At the ML-r2SCAN with HSE06's shift level, amorphous Fe83Si17 oxide (remark: a learned potential made the glass; this method failed a lab check) shows a predicted Tauc gap of 4.0 eV.

According to ML-r2SCAN with HSE06's shift, glassy Si0.49B0.4Ge0.11O1.8 (remark: a learned potential made the glass; this method failed a lab check) has a predicted Tauc gap of 6.7 eV.

At the ML-r2SCAN with HSE06's shift level, glassy Ag23Ge13Te64 (remark: a learned potential made the glass; this method failed a lab check) shows a predicted Tauc gap of 0.4 eV.

At the ML-r2SCAN with HSE06's shift level, glassy Nb0.64La0.22Si0.14O2.21 (remark: a learned potential made the glass; this method failed a lab check) shows a predicted Tauc gap of 4.4 eV.

At the ML-r2SCAN with HSE06's shift level, glassy SiBHfOxNy (Si:B:Hf = 94:4:2, O:N = 55:45) (remark: a learned potential made the glass; this method failed a lab check) shows a predicted Tauc gap of 4.8 eV.

At the ML-r2SCAN with HSE06's shift level, glassy S16Sb17Te67 (remark: a learned potential made the glass; this method failed a lab check) shows a predicted Tauc gap of 0.6 eV.

At the ML-r2SCAN with HSE06's shift level, glassy Si0.74B0.21Zn0.05O1.845 (remark: a learned potential made the glass; this method failed a lab check) shows a predicted Tauc gap of 7.1 eV.

At the ML-r2SCAN with HSE06's shift level, amorphous As34Mg18Te48 (remark: a learned potential made the glass; this method failed a lab check) shows a predicted Tauc gap of 1.0 eV.

At the ML-r2SCAN with HSE06's shift level, glassy AlCaOxNy (Al:Ca = 78:22, O:N = 59:41) (remark: a learned potential made the glass; this method failed a lab check) shows a predicted Tauc gap of 4.2 eV.

At the ML-r2SCAN with HSE06's shift level, glassy Zr0.64Y0.28Al0.08O1.82 (remark: a learned potential made the glass; this method failed a lab check) shows a predicted Tauc gap of 5.2 eV.

At the ML-r2SCAN with HSE06's shift level, amorphous Ti51B49 oxynitride with 24% N (remark: a learned potential made the glass; this method failed a lab check) shows a predicted Tauc gap of 3.5 eV.

At the ML-r2SCAN with HSE06's shift level, glassy Sn0.73In0.14Ga0.13O1.865 (remark: a learned potential made the glass; this method failed a lab check) shows a predicted Tauc gap of 2.2 eV.

At the ML-r2SCAN with HSE06's shift level, glassy SiZrOxNy (Si:Zr = 96:4, O:N = 34:66) (remark: a learned potential made the glass; this method failed a lab check) shows a predicted Tauc gap of 3.9 eV.

According to ML-r2SCAN with HSE06's shift, glassy Hf0.59Al0.28Ti0.13O1.86 (remark: a learned potential made the glass; this method failed a lab check) has a predicted Tauc gap of 4.3 eV.

According to ML-r2SCAN with HSE06's shift, glassy Sn0.52Ga0.27Mg0.21O1.655 (remark: a learned potential made the glass; this method failed a lab check) has a predicted Tauc gap of 2.7 eV.

At the ML-r2SCAN with HSE06's shift level, glassy Ge26Sb11Te63 (remark: a learned potential made the glass; this method failed a lab check) shows a predicted Tauc gap of 0.5 eV.

According to ML-r2SCAN with HSE06's shift, amorphous Ga45Ge27Se21Te7 (remark: a learned potential made the glass; this method failed a lab check) has a predicted Tauc gap of 0.8 eV.

At the ML-r2SCAN with HSE06's shift level, glassy In0.79Ca0.21O1.395 (remark: a learned potential made the glass; this method failed a lab check) shows a predicted Tauc gap of 2.3 eV.

At the ML-r2SCAN with HSE06's shift level, amorphous Se59Hf26Zn15 oxide (remark: a learned potential made the glass; this method failed a lab check) shows a predicted Tauc gap of 4.7 eV.

According to ML-r2SCAN with HSE06's shift, glassy Al0.65Y0.21Si0.14O1.57 (remark: a learned potential made the glass; this method failed a lab check) has a predicted Tauc gap of 6.0 eV.

According to ML-r2SCAN with HSE06's shift, amorphous Zr63Al28Ba9 oxide (remark: a learned potential made the glass; this method failed a lab check) has a predicted Tauc gap of 5.3 eV.

According to ML-r2SCAN with HSE06's shift, amorphous Si48Ni38Ti14 oxide (remark: a learned potential made the glass; this method failed a lab check) has a predicted Tauc gap of 4.4 eV.

At the ML-r2SCAN with HSE06's shift level, amorphous Te33Ta13Se35S19 (remark: a learned potential made the glass; this method failed a lab check) shows a predicted Tauc gap of 1.0 eV.

According to ML-r2SCAN with HSE06's shift, glassy Li0.38Ge0.37Zn0.25O1.18 (remark: a learned potential made the glass; this method failed a lab check) has a predicted Tauc gap of 3.8 eV.

At the ML-r2SCAN with HSE06's shift level, amorphous As51Ge11Se38 (remark: a learned potential made the glass; this method failed a lab check) shows a predicted Tauc gap of 1.3 eV.

According to ML-r2SCAN with HSE06's shift, glassy Zr0.74W0.26O2.26 (remark: a learned potential made the glass; this method failed a lab check) has a predicted Tauc gap of 4.2 eV.

At the ML-r2SCAN with HSE06's shift level, glassy Ta0.56Bi0.34Zn0.07La0.03O2.025 (remark: a learned potential made the glass; this method failed a lab check) shows a predicted Tauc gap of 4.1 eV.

According to ML-r2SCAN with HSE06's shift, glassy Al0.69Sr0.18Si0.13O1.475 (remark: a learned potential made the glass; this method failed a lab check) has a predicted Tauc gap of 5.7 eV.

According to ML-r2SCAN with HSE06's shift, amorphous Te73Al20Ti7 oxide (remark: a learned potential made the glass; this method failed a lab check) has a predicted Tauc gap of 3.7 eV.

According to ML-r2SCAN with HSE06's shift, glassy Sn0.63Al0.21In0.16O1.815 (remark: a learned potential made the glass; this method failed a lab check) has a predicted Tauc gap of 2.5 eV.

At the ML-r2SCAN with HSE06's shift level, glassy Ba0.6Sc0.31Mg0.09O1.155 (remark: a learned potential made the glass; this method failed a lab check) shows a predicted Tauc gap of 4.3 eV.

At the ML-r2SCAN with HSE06's shift level, glassy Ag20Ge14Sb19Se47 (remark: a learned potential made the glass; this method failed a lab check) shows a predicted Tauc gap of 0.9 eV.